Surrogate-model predictions

formula & method & remark & work of separation [J/m²] \\
\hline
orthorhombic NaAlF4(010)/rhombohedral Bi2Se3(0001) stack & ML-predicted r²SCAN+rVV10 & - & 0.2 \\
rhombohedral Ni3S2(10-11)/orthorhombic SiSe2(110) stack & ML-predicted r²SCAN+rVV10 & this method failed a lab check: work of separation & 0.6 \\
cubic V3Ge(110)/tetragonal MoSi2(001) stack & ML-predicted r²SCAN+rVV10 & - & 4.8 \\
hexagonal NbSe2(0001)/orthorhombic Cu3Al(100) stack & ML-predicted r²SCAN+rVV10 & - & 1.3 \\
hexagonal Be(0001)/cubic Tl2PtCl6(100) stack & ML-predicted r²SCAN+rVV10 & this method failed a lab check: work of separation & 0.3 \\
cubic YPd3(111)/hexagonal YCu5(0001) stack & ML-predicted r²SCAN+rVV10 & - & 3.4 \\
orthorhombic PtGe2(110)/cubic CdS(110) stack & ML-predicted r²SCAN+rVV10 & this method failed a lab check: work of separation & 0.7 \\
film of Ba(110) on La2SiO5(−101) & ML-predicted r²SCAN+rVV10 & this method failed a lab check: a work of adhesion's change between two substrates & 0.7 \\